Task: estimate the ML-DFT-r2SCAN result for hexagonal AlAs₂O₆ (space group P6₃).
Answer: cohesive energy of the solid 4.77 eV per atom

Task: estimate the ML-DFT-r2SCAN result for cubic MnSiSc₂ (space group Fm3̄m).
Answer: cohesive energy of the solid 4.41 eV per atom

Task: estimate the ML-DFT-r2SCAN result for tetragonal NaSr₂Al₈Co₄Ni₄ (space group P4/mmm).
Answer: cohesive energy of the solid 4.15 eV per atom

Q: What does ML-DFT-r2SCAN give for trigonal PdPtZn₂ (space group P3̄)?
A: The cohesive energy of the solid is 3.73 eV per atom.

Q: What does ML-r2SCAN+rVV10 give for monoclinic ScAgHfTe₄ (space group P2/m)?
A: The cohesive energy of the solid is 4.32 eV per atom.

Task: estimate the ML-DFT-r2SCAN result for orthorhombic ScAl₂N₃ (space group Pmn2₁).
Answer: cohesive energy of the solid 5.94 eV per atom

Task: estimate the ML-DFT-r2SCAN result for triclinic Al₉Sb₈N (space group P1).
Answer: cohesive energy of the solid 3.48 eV per atom

Q: What does ML-DFT-r2SCAN give for monoclinic CuCoS₄ (space group P2₁/c)?
A: The cohesive energy of the solid is 3.72 eV per atom.

Q: What does ML-r2SCAN+rVV10 give for rhombohedral Na₃NdCl₆ (space group R3)?
A: The cohesive energy of the solid is 3.92 eV per atom.

Task: estimate the ML-r2SCAN+rVV10 result for La2MgZrO6 (space group P21/c).
Answer: cohesive energy of the solid 7.01 eV per atom

Q: What does ML-DFT-r2SCAN give for triclinic Ba₂CuMgSb₂F₁₄ (space group P1̄)?
A: The cohesive energy of the solid is 4.45 eV per atom.

Q: What does ML-DFT-r2SCAN give for trigonal Ti₅C₄S₂ (space group P3̄m1)?
A: The cohesive energy of the solid is 6.57 eV per atom.